Machine-learning estimates, not calculations

ML-HSE06 gives the N_O substitutional defect directly beside N at an interstitial site in orthorhombic Si2N2O (remark: shallow levels aren't counted) a distance of the +1/0 level below the conduction band of 4.81 eV.
ML-estimated HSE06 gives an extra, interstitial nitrogen atom beside substitutional beryllium on the hafnium sublattice in hafnon, HfSiO4 (remark: shallow levels aren't counted) a +3/+1 thermodynamic level below the CBM of 6.72 eV.